Estimates, from a fitted model

Columns: ML-estimated melting point T_m [kelvin]; ML-estimated formation enthalpy [eV/atom]; ML-estimated hardness [GPa]; ML-estimated thermal conductivity [W/(m K)]
Cs2KZrInF10: 1044 -3.37 1.54 0.90
CsFe(CO)4: 920 -0.98 3.20 2.96
Li2Pr3Gd2Br9Cl8: 881 -2.35 1.05 0.68
Cs3IS (Pm-3m): 889 -1.47 0.477 0.55
Ta1.03S0.2Se1.8: 1589 -0.93 3.28 3.70
Au4H4Co: 642 0.19 2.26 18.4
CoAu (No. 221): 1390 0.11 2.11 46.1
Cs3PrBr6: 1035 -2.18 0.454 0.462
FCl: 176 -0.50 0.67 1.77
Zr2Ag7 (No. 12): 1303 -0.10 2.14 33.0
Ca2Al2GeO7: 1809 -3.14 7.2 2.71
Lu6Fe2In: 1279 -0.28 4.01 2.81
CeORh: 2076 -2.23 7.1 7.3
Tl2SeI6: 557 -0.26 0.56 0.433
LiYbH4: 874 -0.53 3.13 4.13
Ga15In4As18P: 1284 -0.39 5.9 7.3